Approximate values from a learned model for possibly hypothetical materials (not calculations):

We ran ML-r2SCAN on Hf21NbN14O23 in I4/mmm and found that its shear modulus is 109 GPa.